Machine-learning estimates, not calculations

Task: estimate the ML-predicted r²SCAN+rVV10 result for ε-GaSe(0001) on a PbTe(100) substrate.
Answer: work per unit area to separate the interface into two free surfaces 0.27 J m-2

Task: estimate the ML-predicted r²SCAN+rVV10 result for CrSi2(10-10) on a ZnTe(110) substrate.
Answer: work per unit area to separate the interface into two free surfaces 1.57 J m-2

Task: estimate the ML-predicted r²SCAN+rVV10 result for KMgH3(110) on a KSmS2(10-14) substrate.
Answer: work per unit area to separate the interface into two free surfaces 0.53 J m-2

Task: estimate the ML-predicted r²SCAN+rVV10 result for Fm-3m ZrN(100) on F-43m CdTe(110) (remark: this method failed a lab check: work of separation).
Answer: work per unit area to separate the interface into two free surfaces 0.85 J m-2

Q: What does ML-predicted r²SCAN+rVV10 give for P42/mnm MnO2(110) on P42/mnm TiO2(110)?
A: The work per unit area to separate the interface into two free surfaces is 2.57 J m-2.

Q: What does ML-predicted r²SCAN+rVV10 give for SrS(100) on a cubic HfO2(111) substrate?
A: The work per unit area to separate the interface into two free surfaces is 0.61 J m-2.

Task: estimate the ML-predicted r²SCAN+rVV10 result for Tc(10-10) on a Cr3C2(001) substrate.
Answer: work per unit area to separate the interface into two free surfaces 5.37 J m-2

Q: What does ML-predicted r²SCAN+rVV10 give for Ru7B3(0001) on a SnSb2Te4(0001) substrate (remark: this method failed a lab check: work of separation)?
A: The work per unit area to separate the interface into two free surfaces is 2.77 J m-2.

Q: What does ML-predicted r²SCAN+rVV10 give for hexagonal La(0001) on a SrV2O6(001) substrate (remark: this method failed a lab check: work of separation)?
A: The work per unit area to separate the interface into two free surfaces is 2.18 J m-2.

Q: What does ML-predicted r²SCAN+rVV10 give for Nb2GaC(0001) on a Re(10-10) substrate?
A: The work per unit area to separate the interface into two free surfaces is 5.3 J m-2.

Q: What does ML-predicted r²SCAN+rVV10 give for V(110) on BiOCl(001) (matlockite structure) (remark: this method failed a lab check: a work of adhesion's change between two substrates)?
A: The reversible work per unit area to separate the interface into two free surfaces is 1.59 J m-2.

Q: What does ML-predicted r²SCAN+rVV10 give for ThN(100) on a Hf2Si(101) substrate?
A: The work per unit area to separate the interface into two free surfaces is 2.32 J m-2.